Predictions of a model fitted to DFT (not calculations).

| Compound | Symmetry | System | Theory | Remark | Result |
|---|---|---|---|---|---|
| tetragonal Ba2SnO2Se2 | I4/mmm | - | ML-r2SCAN meta-GGA | - | ΔE_f -2.07 eV/atom |
| rhombohedral Cu3VSeS3 | R3m | arsenic replacing sulfur (As_S), at the allowed chemical potentials that minimize its formation energy | ML-r2SCAN+rVV10 with HSE06 band edges | further charges may be stable | formation energy (E_F = E_g/2) 0.78 eV |